ScBH2N2F2 (R-3c) was studied in ML-r2SCAN+rVV10, where its bulk modulus equals 56 GPa.
Within ML-r2SCAN, Ca4TaAl8Ga4Ir2 (P4mm) is found to have an estimated band gap of 0.00 eV.